Estimates, from a fitted model

compound | ML-estimated Young modulus [GPa]
Ti<sub>0.2</sub>Nb<sub>0.8</sub>C: 499
Ni0.93Cu0.07 [Fm-3m]: 215
Ti0.6V0.4C: 475
Ca<sub>2</sub>O: 42.1
ReSi<sub>3</sub>: 371
YNi<sub>0.37</sub>Cu<sub>0.37</sub>Bi<sub>1.9</sub>: 74
Cs<sub>4</sub>MnO<sub>3</sub> [P2<sub>1</sub>, #4]: 26.5
Ta<sub>0.135</sub>Hf<sub>0.405</sub>Fe<sub>0.3</sub>Al<sub>0.16</sub>: 186
Nb0.6Ti0.4C0.97: 508
Li<sub>2</sub>Tl<sub>0.2</sub>AgP<sub>0.8</sub>: 78
Nb<sub>1.15</sub>Cr<sub>1.85</sub>: 213
C<sub>5</sub>HfNPtVZr: 264
IrMn<sub>2</sub>O<sub>8</sub>Ta: 236
Cu<sub>4</sub>In<sub>5</sub>Pt: 100
C<sub>3</sub>Mo<sub>3</sub>Se<sub>2</sub>Zr<sub>2</sub>: 174
OSb<sub>2</sub>Si<sub>2</sub>: 41.9
F: 8.9
Tl2Ga0.23Ge0.77Se3: 23.9
NbB0.696C0.174: 470
MnS<sub>8</sub>V<sub>6</sub>: 123
BaSe<sub>7</sub>Tl<sub>4</sub>: 29.5
Hf0.07Ti0.93 [P63/mmc]: 117
Ta<sub>0.43</sub>Ti<sub>0.36</sub>V<sub>0.1701</sub>Mo<sub>0.0399</sub>C: 501
KO<sub>8</sub>S<sub>3</sub>Y [R-3, #148]: 37.7